Task: estimate the ML-r2SCAN+rVV10 with HSE06 band edges result for a potassium bromide (100)/aluminum arsenide (110) heterostructure.
Answer: E_v(KBr) - E_v(AlAs) -2.14 eV

Task: estimate the ML-r2SCAN+rVV10 result for Ge10H14CdN4O4(021) in P-1 (from the bulk band edges).
Answer: E_vac − E_VBM 5.30 eV

Task: estimate the ML-r2SCAN+rVV10 with HSE06 band edges result for thulium at the samarium position in Sm3Ag3O4Se2 in C2 (in the growth regime where the defect forms most readily) (remark: further charges may be stable).
Answer: formation energy with the Fermi level at midgap 0.11 eV

Task: estimate the ML-r2SCAN+rVV10, quasi-harmonic to first order result for C12H7BrCl2O3S in P-1.
Answer: mean linear thermal expansion coefficient at 300 K from r2SCAN 21.9 ×10⁻⁶ K⁻¹

Task: estimate the ML-r2SCAN with HSE06 band edges result for the hydrogen interstitial in AgC2N3 in P21/m (in the growth regime where the defect forms most readily) (remark: further charges may be stable).
Answer: formation energy with the Fermi level at midgap 1.45 eV

Q: What does ML-r2SCAN+rVV10 give for lead indium telluride (PbIn4Te3) in I4/mcm?
A: The heat of formation is -0.30 eV per atom.

Task: estimate the ML model of a learned potential result for amorphous As29Ge14Si17S34Te6.
Answer: density 3.20 g/cm³

Q: What does ML-r2SCAN+rVV10 give for glassy (TiO2)0.506(La2O3)0.176(ZrO2)0.2(SiO2)0.118 (remark: a learned potential made the glass)?
A: The per-atom formation energy is -3.52 eV per atom.

Task: estimate the ML-r2SCAN+rVV10 result for the arsenic (0001)/ML tin disulfide junction.
Answer: work per unit area to rigidly separate the interface 0.30 J m-2

Q: What does ML-r2SCAN+rVV10 give for C18H42N4O4 in P-1?
A: The m_h* is 13.6 m_e.

Q: What does ML-r2SCAN with HSE06's shift give for glassy Bi12As14Sb43Se31 (at.%) (remark: a learned potential made the glass; this method failed a lab check)?
A: The estimated Tauc gap energy E_T is 0.52 eV.

Task: estimate the ML-r2SCAN result for glassy (BaO)0.701(Bi2O3)0.299 (remark: a learned potential made the glass).
Answer: DC dielectric constant 16.0